| crystal | symmetry | functional | result |
|---|---|---|---|
| LaHo3As8S66 | I4/mmm | ML-r2SCAN+D4 | ΔH_f -0.3 eV per atom |
| CaHf9B3I2N17 | P222 | ML-r2SCAN and r2SCAN+rVV10 | ε_inf 6.3 |